These calculated values have been blurred a little, so none is exact

wurtzite GaN [P63mc], B on Ga's site next to C on Ga's site; approximate HSE06; complex binding energy (positive = bound) for n-type limit, E_F = E_c: 0.42 eV
silicon (Si), interstitial nitrogen diffusion, -1 charge state; approximate r2SCAN; E_mig for 3D diffusion: 0.45 eV
α-Al2O3 [R-3c], Ga on Al's site next to Mg on Al's site; approximate HSE06; complex binding energy (positive = bound) for Ga_Al^+ + Mg_Al^+ -> (Ga_Al-Mg_Al)^2+: -0.14 eV
alpha-quartz silicon dioxide, fluorine-sulfur pair (F_i–S_O); approximate HSE06 (remark: F_i can rearrange into a lower defect); complex binding energy (positive = bound) for neutral defects: 2.18 eV
ordered Hf0.5Zr0.5O2 [Pc, no. 7], strontium-scandium pair (Sr_Hf–Sc_Hf), long-range-ordered alloy; approximate HSE06; complex binding energy (positive = bound) for neutral defects: 0.33 eV
monoclinic hafnia, sulfur-calcium pair (S_O–Ca_Hf); approximate HSE06; (0/2-) level relative to the valence band maximum: 3.23 eV
rutile GeO2 [P42/mnm], F on O's site next to a vacancy of Ge; approximate HSE06 (remark: F_O–v_Ge(+1) can rearrange into a lower defect; the host may rearrange around F_O–v_Ge(+1); F_O–v_Ge can rearrange into a lower defect; v_Ge(0) can rearrange into a lower defect; the host may rearrange around v_Ge(0); v_Ge can rearrange into a lower defect); complex binding energy (positive = bound) for F_O^+ + V_Ge^0 -> (F_O-V_Ge)^+: 1.33 eV
4H-silicon carbide, sulfur-boron pair (S_C–B_C); approximate HSE06; complex binding energy (positive = bound) for B_C^- + S_C^+ -> (B_C-S_C)^0: 0.75 eV
hexagonal lanthana, interstitial antimony diffusion, -1 charge state; approximate HSE06; ΔE_m for migration in the (0 0 1) plane: 0.18 eV
rhombohedral perovskite LAO, vacancy-strontium pair (V_La–Sr_La); approximate HSE06 (remark: Sr_La–v_La(0) has rearranged away from the named sites; the host may rearrange around Sr_La–v_La(0); Sr_La–v_La(-2) has rearranged away from the named sites; the host may rearrange around Sr_La–v_La(-2)); (0/2-) level relative to the valence band maximum: 0.85 eV
magnesia (MgO), vacancy-nitrogen pair (V_Mg–N_O); approximate HSE06 (remark: N_O–v_Mg can rearrange into a lower defect); complex binding energy (positive = bound) for N_O^+ + V_Mg^2- -> (N_O-V_Mg)^-: 1.67 eV
orthorhombic yttrium trifluoride, interstitial carbon diffusion, -2 charge state, unpaired electrons: 2; approximate HSE06; migration barrier E_m in the [0 0 1] direction: 0.51 eV
cubic Sc2O3 [Ia-3], Mg on Sc's site next to N on O's site; approximate HSE06; complex binding energy (positive = bound) for Mg_Sc^- + N_O^0 -> (Mg_Sc-N_O)^-: 0.08 eV
aluminum nitride (AlN), vacancy-hafnium pair (V_Al–Hf_Al); approximate HSE06 (remark: v_Al can rearrange into a lower defect); complex binding energy (positive = bound) for Hf_Al^+ + V_Al^3- -> (Hf_Al-V_Al)^2-: 2.16 eV
monoclinic zirconium dioxide [P21/c, no. 14], calcium-aluminum pair (Ca_Zr–Al_Zr); approximate HSE06 (remark: the host may rearrange around Al_Zr–Ca_Zr(+1); a lower state of Al_Zr–Ca_Zr(+1) may be missing; the host may rearrange around Al_Zr–Ca_Zr(0)); (+/0) level relative to the valence band maximum: 0.49 eV
C-type yttria, germanium-calcium pair (Ge_Y–Ca_Y); approximate HSE06 (remark: some electrons of Ca_Y–Ge_Y(-3) may be the host's own; some electrons of Ca_Y–Ge_Y(-4) may be the host's own); (3-/4-) level relative to the valence band maximum: 5.87 eV
gallium antimonide (GaSb), diffusion of gallium-site aluminum via gallium vacancies, -3 charge state; approximate HSE06; E_mig for 3D diffusion: 1.81 eV
NiSi [Pnma], Nb migration by the vacancy mechanism, orthorhombic, on Ni's site, paired with a vacancy of Ni; approximate r2SCAN; migration barrier E_m in the [0 1 0] direction: 2.05 eV
zinc(II) selenide (ZnSe), diffusion of selenium-site chlorine via selenium vacancies, +3 charge state; approximate r2SCAN (remark: The guest and the vacancy have formal charges of one sign, so they may repel, and be kept together only by the definition); E_mig for 3D diffusion: 1.83 eV
IGZO (InGaZnO4) [P2/m, no. 10], tin-tin pair (Sn_Ga–Sn_Ga), long-range-ordered alloy; approximate HSE06; complex binding energy (positive = bound) for n-type limit, E_F = E_c: -0.41 eV
zircon-type hafnium orthosilicate, hydrogen-fluorine pair (H_i–F_O); approximate HSE06; complex binding energy (positive = bound) for F_O^+ + H_i^+ -> (F_O-H_i)^2+: 0.3 eV
cubic boron arsenide [F-43m, no. 216], beryllium-beryllium pair (Be_B–Be_B); approximate HSE06; (0/-) level's depth below the conduction band minimum: 1.42 eV
ZnS [F-43m], In migration by the interstitial mechanism, zinc-blende, charge +3; approximate r2SCAN (remark: In r2SCAN a form with the displaced host atom further from the guest, or the host further rearranged, lies up to 0.3 eV below the lowest compact form); E_mig for 3D diffusion: 1.24 eV
ZnTe [F-43m], Zn vacancy; approximate HSE06; (0/-) level relative to the valence band maximum: 0.48 eV